Estimated by a model fitted to DFT

Compound  Theory  Remark  Work of separation [J/m²]
cubic La (110)/YRh2 (110)  ML-r²SCAN+rVV10  -  3.34
MoSi2 (101)/NiAs (10-10)  ML-r²SCAN+rVV10  -  2.17
1T'-MoTe2 (001)/LaCu2 (10-11)  ML-r²SCAN+rVV10  -  1.24
ZrN (100)/CuGaO2 (01-12)  ML-r²SCAN+rVV10  this method failed a lab check: work of separation  1.28
Fm-3m BaS(100) on I4/mmm Ca4Sb2O(001)  ML-r²SCAN+rVV10  -  1.04
Zr3AlN (001)/La2SiO5 (100)  ML-r²SCAN+rVV10  this method failed a lab check: work of separation  1.39
ZrMo2 (110)/SiC (110) (F-43m)  ML-r²SCAN+rVV10  this method failed a lab check: work of separation  4.43
Fm-3m InTe(111) on R-3m RbSmO2(10-14)  ML-r²SCAN+rVV10  this method failed a lab check: work of separation  0.71
CaCrO4 (101)/Li2PdO2 (001)  ML-r²SCAN+rVV10  -  0.94
Pt (100)/Al4C3 (0001)  ML-r²SCAN+rVV10  this method failed a lab check: work of separation  2.9
trigonal GeO2 (10-11)/Sr4P2O (001)  ML-r²SCAN+rVV10  -  1.85
Ir (100)/IrO2 (101)  ML-r²SCAN+rVV10  -  3.48
Al (001)–quartz-structured GeO2 (0001) interface  ML-r²SCAN+rVV10  this method failed a lab check: a work of adhesion's change between two substrates  0.27
Ir2Si (001)/VTc (100)  ML-r²SCAN+rVV10  -  5.19
NdRhO3 (100)/GdAlO3 (001)  ML-r²SCAN+rVV10  -  3.26
I4/m Nb5Se4(100) on Pmc21 ScAlN2(010) [wurtzite (10-10)]  ML-r²SCAN+rVV10  this method failed a lab check: work of separation  1.15
Bi2Ir2O7 (100)/KF (100)  ML-r²SCAN+rVV10  this method failed a lab check: work of separation  0.3
AgCuS (010)/LaYO3 (100)  ML-r²SCAN+rVV10  -  0.77
MoO3 (100)/PbTi3O7 (100)  ML-r²SCAN+rVV10  -  0.28
Zr2Se (100)/CuGaS2 (110)  ML-r²SCAN+rVV10  this method failed a lab check: work of separation  1.62
Re (0001)–Si-terminated V3Si (111) interface  ML-r²SCAN+rVV10  this method has passed no lab check, and failed one on pairs that react  4.91
Pm-3m TiIr3(100) on F-43m GaAs(100)  ML-r²SCAN+rVV10  this method failed a lab check: work of separation  3.78
Ag(001) on Sc-ended ScB2(11−21) (aluminium diboride structure)  ML-r²SCAN+rVV10  this method has passed no lab check, and failed one on pairs that react  1.84
Rh (111)–PdSi (011) interface  ML-r²SCAN+rVV10  this method has passed no lab check, and failed one on pairs that react  3.92